Formula & Space group & Method & Remark & Top optical phonon [cm-1] \\
\hline
TiSnGeS6 & P-31c & ML-DFT-r2SCAN & without LO-TO splitting & 378 \\
Ba5As5O13 & P4/m, no. 83 & ML-r2SCAN+U & without LO-TO splitting & 804 \\
YMgGa & P-62m & ML-DFT-r2SCAN & without LO-TO splitting & 279 \\
CuPS3 & P42/mnm & ML-DFT-r2SCAN & without LO-TO splitting & 590 \\
Ti2GaLiO6 & Cm, no. 8 & ML-DFT-r2SCAN & without LO-TO splitting & 790 \\
Al3LuS6 & R3, no. 146 & ML-DFT-r2SCAN & without LO-TO splitting & 418 \\
CaNaP & P-62m, no. 189 & ML-r2SCAN0 & without LO-TO splitting & 293 \\
Ba3InAlO6 & R-3c & ML-DFT-r2SCAN & without LO-TO splitting & 608 \\
GaZn & P63/mmc, no. 194 & ML-DFT-r2SCAN & without LO-TO splitting & 205 \\
InTeF & P63/mmc, no. 194 & ML-DFT-r2SCAN & without LO-TO splitting & 332 \\
C2H6N4LiO4P & C2/c, no. 15 & ML-r2SCAN+rVV10 & without LO-TO splitting & 3608 \\
SnZnCaAs2 & Cmc21, no. 36 & ML-r2SCANh & without LO-TO splitting & 239 \\